Crystal & Space group & Case & Functional & Ionization potential [eV] \\
\hline
Si$_3$S$_4$(102) slab & I$\bar{4}$ & from the bulk band edges & ML-r2SCAN+rVV10 & 5.94 \\